1. In3AsO4 (P6_3), In monovacancy: ML-r2SCAN with HSE06 band edges (remark: further charges may be stable) acceptor ionization energy (0/-) 0.09 eV
2. Mg3ZnCd5Se5O4 (P-4m2), O monovacancy: ML-HSE06 (remark: further charges may be stable) acceptor ionization energy (0/-) 2.05 eV